Machine-learning estimates, not calculations

estimated HSE06 hybrid DFT gives Ni_i migration in InP (q = 0) a migration barrier of 0.67 eV.